ML estimates (not simulated directly):

Within ML-DFT-r2SCAN, Mn5Si (C2/m) is found to have a relative change in magnetic moment per unit volumetric strain, (dM/M)/(dV/V) of 1.2.
Within ML-DFT-r2SCAN, CeRu4Sb12 (Im-3) is found to have a relative change in magnetic moment per unit volumetric strain, (dM/M)/(dV/V) of 1.5.
triclinic AlF6V (P-1, No. 2) was studied in ML-DFT-r2SCAN, where its relative change in magnetic moment per unit volumetric strain, (dM/M)/(dV/V) equals 0.0.
rhombohedral Ir3O8 (R-3, No. 148) was studied in ML-DFT-r2SCAN, where its relative change in magnetic moment per unit volumetric strain, (dM/M)/(dV/V) equals 3.7.
monoclinic Ba2HMn3O9 (P2_1/m, No. 11) was studied in ML-r2SCAN+U, where its relative change in magnetic moment per unit volumetric strain, (dM/M)/(dV/V) equals 0.2.
Within ML-r2SCAN+U, monoclinic Ag4FeO24Sb3Sr2Yb2 (P2_1/c, No. 14) is found to have a relative change in magnetic moment per unit volumetric strain, (dM/M)/(dV/V) of 0.2.
Within ML-r2SCAN+U+rVV10, rhombohedral Bi7F48Mo3Zn (R-3, No. 148) is found to have a relative change in magnetic moment per unit volumetric strain, (dM/M)/(dV/V) of 0.0.
rhombohedral Bi8Fe9Hf2 (R-3m, No. 166) was studied in ML-DFT-r2SCAN, where its relative change in magnetic moment per unit volumetric strain, (dM/M)/(dV/V) equals 0.7.
Within ML-DFT-r2SCAN, cubic CoGaScTi (F-43m, No. 216) is found to have a relative change in magnetic moment per unit volumetric strain, (dM/M)/(dV/V) of 1.7.
Within ML-DFT-r2SCAN, rhombohedral As4Mg9Mn2N8Ta4 (R3, No. 146) is found to have a relative change in magnetic moment per unit volumetric strain, (dM/M)/(dV/V) of 0.5.
Within ML-r2SCAN+U, CuNi2TeO6 (P1) is found to have a relative change in magnetic moment per unit volumetric strain, (dM/M)/(dV/V) of 0.1.
Within ML-DFT-r2SCAN, orthorhombic Ge7Ho6MnPd4 (Pmc2_1, No. 26) (remark: 4f moments left out) is found to have a relative change in magnetic moment per unit volumetric strain, (dM/M)/(dV/V) of 0.6.
Within ML-r2SCAN+U, Sr3V2O7 (P-1) is found to have a relative change in magnetic moment per unit volumetric strain, (dM/M)/(dV/V) of 0.4.
trigonal BaIrO8V2 (P-3, No. 147) was studied in ML-DFT-r2SCAN, where its relative change in magnetic moment per unit volumetric strain, (dM/M)/(dV/V) equals 0.1.
Within ML-r2SCAN+U+rVV10, TiVIn2O10 (Cc) is found to have a relative change in magnetic moment per unit volumetric strain, (dM/M)/(dV/V) of 0.2.
Within ML-DFT-r2SCAN, hexagonal Be16Fe3Ni6Y2 (P6_3/mmc, No. 194) is found to have a relative change in magnetic moment per unit volumetric strain, (dM/M)/(dV/V) of 1.4.
tetragonal Co4FeMn2Nb (P4/mmm, No. 123) was studied in ML-DFT-r2SCAN, where its relative change in magnetic moment per unit volumetric strain, (dM/M)/(dV/V) equals 0.5.
Within ML-DFT-r2SCAN, monoclinic Co2Pd3Rh10Sc9 (P2_1, No. 4) is found to have a relative change in magnetic moment per unit volumetric strain, (dM/M)/(dV/V) of 0.8.
tetragonal MgRu5Si4 (P4/mmm, No. 123) was studied in ML-DFT-r2SCAN, where its relative change in magnetic moment per unit volumetric strain, (dM/M)/(dV/V) equals 4.5.
Within ML-r2SCAN+U, orthorhombic aluminum vanadate (Cmmm, No. 65) is found to have a relative change in magnetic moment per unit volumetric strain, (dM/M)/(dV/V) of 0.9.
orthorhombic Al2InMn6 (Pnma, No. 62) was studied in ML-DFT-r2SCAN, where its relative change in magnetic moment per unit volumetric strain, (dM/M)/(dV/V) equals 0.7.
tetragonal Co19Fe2Mn6Ni6Sc2 (I4/mmm, No. 139) was studied in ML-DFT-r2SCAN, where its relative change in magnetic moment per unit volumetric strain, (dM/M)/(dV/V) equals 0.6.
Within ML-r2SCAN+U, Mn2SiSnO6 (R3) is found to have a relative change in magnetic moment per unit volumetric strain, (dM/M)/(dV/V) of 0.1.
tetragonal As2LiNiRh (I-4m2, No. 119) was studied in ML-DFT-r2SCAN, where its relative change in magnetic moment per unit volumetric strain, (dM/M)/(dV/V) equals 3.9.
trigonal Co4NOY4 (P312, No. 149) was studied in ML-DFT-r2SCAN, where its relative change in magnetic moment per unit volumetric strain, (dM/M)/(dV/V) equals 1.0.
Within ML-DFT-r2SCAN, monoclinic Os2PtRh7Ru14 (Cm, No. 8) is found to have a relative change in magnetic moment per unit volumetric strain, (dM/M)/(dV/V) of 8.4.
Within ML-r2SCAN+U, triclinic BaF12HgMo2 (P-1, No. 2) is found to have a relative change in magnetic moment per unit volumetric strain, (dM/M)/(dV/V) of 0.0.
Co2ScMoO6 (C2/m) was studied in ML-r2SCAN+U, where its relative change in magnetic moment per unit volumetric strain, (dM/M)/(dV/V) equals 0.2.
tetragonal Al3Cu4Ge (P4/mmm, No. 123) was studied in ML-DFT-r2SCAN, where its relative change in magnetic moment per unit volumetric strain, (dM/M)/(dV/V) equals 1.3.
Within ML-DFT-r2SCAN, CrMnB3 (Cmcm) is found to have a relative change in magnetic moment per unit volumetric strain, (dM/M)/(dV/V) of 2.3.
Within ML-DFT-r2SCAN, trigonal EuO4Rb2Si (P3_121, No. 152) is found to have a relative change in magnetic moment per unit volumetric strain, (dM/M)/(dV/V) of 0.0.
Within ML-DFT-r2SCAN, trigonal CuNb5V2W2 (P3m1, No. 156) is found to have a relative change in magnetic moment per unit volumetric strain, (dM/M)/(dV/V) of 8.0.